compound  symmetry  functional  shear modulus [GPa]
Rh$_5$Sn$_5$Co$_{10}$Zr$_2$  P4/mmm, #123  ML-r2SCAN  81
Ag$_4$MnU$_3$Cs$_2$F$_{24}$  I4/mmm, #139  ML-r2SCAN+U  13.0
GaCuPo$_2$  I$\bar{4}$2d, #122  ML-HSE06  22.2
InAu$_2$Y  Cmcm, #63  ML-r2SCAN  28.5
NbZrHf$_6$  Amm2, #38  ML-r2SCAN  48.7
Bi$_2$Os$_3$Se$_2$  C2/m, #12  ML-r2SCAN  27.0
WAl$_{12}$N$_3$  R$\bar{3}$, #148  ML-r2SCAN  70
Ni$_6$U$_2$Ho$_4$Cs$_3$  Immm, #71  ML-r2SCAN  12.5
Al$_7$Ga$_8$Ge$_2$SiAs$_{14}$  Fmm2, #42  ML-r2SCAN  39.7
Hg$_5$CoMo$_4$Nb$_2$C$_4$  R$\bar{3}$m, #166  ML-r2SCAN  56
Sc$_3$Ca$_2$S$_6$  C2/m, #12  ML-r2SCAN  46.6
HfSnTe4  Cmc21, no. 36  ML-r2SCAN  13.8
Zn$_4$Mg$_8$Sc  P2, #3  ML-r2SCAN  29.2
Pt$_2$Pd$_2$ZrMg$_3$  P4/mmm, #123  ML-r2SCAN  39.8
RuDyO$_4$  C2/c, #15  ML-r2SCAN  81
EuCsS$_2$  R$\bar{3}$m, #166  ML-r2SCAN+rVV10  22.0
ZnCu$_{22}$Sc$_6$  Fm$\bar{3}$m, #225  ML-r2SCAN  41.7
Ho$_3$InTe$_6$Ir$_2$Se$_3$  P1, #1  ML-r2SCAN  27.0
Ru$_4$Sn$_2$Zn$_4$Zr$_2$Ca$_7$  P3m1, #156  ML-r2SCAN  26.7
PdTeO3  P21/m  ML-PBEsol  21.1
Zr$_9$LiO$_6$N$_6$  P$\bar{6}$2m, #189  ML-r2SCAN  71
Fe6Pd2PtO15  P21/c  ML-r2SCAN+U  80
InPdSc  P2$_1$/m, #11  ML-r2SCAN  32.5
Sr2V3O8(OH)  P21/m  ML-r2SCAN+U  44.5